Estimates, from a fitted model

For each compound: ML-estimated modulus of rigidity [gigapascals]; ML-estimated thermal conductivity κ [W/(m K)]
FeHo₃B₇, 142 7.7
SrF0.04H1.96, 27.0 3.90
Ag₃BaBrF₄, 12.9 0.463
NiNb₂C, 90 18.9
Cu₂Al₂Ho, 49.1 48.9
Rb₃SbF₈ (I4/mmm, tetragonal), 10.5 1.16
Fe₂.₉₂₅Sr₀.₀₀₁₆Ca₀.₀₇₉₄Mg₀.₀₆₉Al₁.₉Si₃O₁₂, 94 4.32
Ca2PrNbO6, 69 1.86
AgMn₂B₂, 87 14.2
MnAl2Hg2S6, 18.5 0.83
PrSiBO5, 74 3.44
Co₃InTa, 82 11.9
Ti6ScPSe4 (P63/mmc), 68 2.71
Re3Sb7, 71 5.6
GaB₄, 120 39.2
Si₀.₈₇Al₀.₁₃O₁.₉₇₂H₀.₀₁₆, 45.9 4.80
Cd2Ni11C4, 65 24.1
Nb₃Si₀.₅₁Ge₀.₄₉N₂ (P6₃/mmc, hexagonal), 128 15.4
MgAg₀.₉₆₅S₀.₀₀₅As₀.₀₅₉₄Sb₀.₉₃₀₆, 23.1 2.23
Pb₃S, 11.2 11.3